Calculated results with some random noise added

With approximate HSE06, we obtain for a nearest-neighbor Ba_Hf–W_Hf pair in baddeleyite-type hafnium(IV) oxide (remark: some electrons of Ba_Hf–W_Hf(-3) may be the host's own) a (2−/3−) level relative to the valence band maximum of 5.38 eV.